- a-Sb₂₇Ge₁₅Ga₁₆Se₄₂: ML-HSE (remark: a learned potential made the glass) estimated gap without tail states 1.6 eV